cubic TbAs (100)/trigonal Se (10-10) interface; ML-r²SCAN+rVV10 (remark: this method failed a lab check); work of separation 0.65 J/m^2
ZrH deposited on In2AsP (001); ML-DFT (r2SCAN); interfacial energy -0.79 J/m^2
magnesium in nickel at 700 K; ML-DFT (r2SCAN); free energy change per solute atom on segregation from the bulk to grain boundaries -0.56 eV
Y3O4Br (space group Cmcm, #63), Zn in an interstitial position (Zn_i), in the growth that favours it most; ML-r²SCAN with HSE06 band edges (remark: further charges may be stable); formation energy with the Fermi level at midgap 1.30 eV
amorphous Zr82La18 oxide; ML-r²SCAN+rVV10 (remark: a learned potential made the glass); elastic modulus 126 GPa
BL PtZrSe4; ML-r²SCAN+rVV10 (remark: this method failed a lab check); work of separation 0.321 J/m^2
amorphous Al51Si49 oxide; ML-DFT (r2SCAN) (remark: a learned potential made the glass); estimated gap with tail states 4.54 eV
Ba4In2Te2S5 (space group P4/mbm, #127), neutral vacancy on the S sublattice (V_S), S-rich; ML-DFT (r2SCAN); energy of formation 2.50 eV